# A fitted model's guesses for possibly hypothetical materials (not first-principles results)

Crystal & Space group & Case & Functional & Workfunction [eV] \\
\hline
HfAu$_4$Sc & C2/m & (001) slab & ML-DFT-r2SCAN & 4.61 \\
BaAuAl$_2$ & R-3m & (01-15) slab & ML-DFT-r2SCAN & 3.10 \\
Bi3TeS2 & P-3m1 & (10-11) surface & ML-DFT-r2SCAN & 4.40 \\
Pd$_3$Cd$_3$Bi$_4$ & Cmcm & (111) slab & ML-DFT-r2SCAN & 4.15 \\
BaAg$_2$Au$_4$ & I4/mmm & (101) slab & ML-DFT-r2SCAN & 3.69 \\
Sr$_3$IrSb$_3$ & C2/m & (10-1) slab & ML-DFT-r2SCAN & 3.11 \\
Mg$_3$Ir$_4$Sn & I4/mmm & (301) slab & ML-DFT-r2SCAN & 4.48 \\
U$_4$Tc$_7$Ge$_6$ & Im-3m & (111) slab & ML-DFT-r2SCAN & 3.91 \\
Sc$_5$Zn & Cmcm & (001) slab & ML-DFT-r2SCAN & 3.53 \\
Bi$_{16}$Se$_3$ & R-3m & (11-20) slab & ML-r2SCAN+rVV10 & 4.19 \\
Ba$_4$NiAu & C2/c & (201) slab & ML-DFT-r2SCAN & 2.29 \\
RhZn$_6$ & Fm-3m & (111) slab & ML-DFT-r2SCAN & 4.30 \\
Ni3Zn2 & Cmmm & (511) surface & ML-DFT-r2SCAN & 4.77 \\
Mn$_2$Si$_2$P & P-4c2 & (113) slab & ML-DFT-r2SCAN & 4.60 \\
TiAlGe & P4/nmm & (110) slab & ML-DFT-r2SCAN & 4.14 \\
NbPd$_8$ & I4/mmm & (110) slab & ML-DFT-r2SCAN & 4.85 \\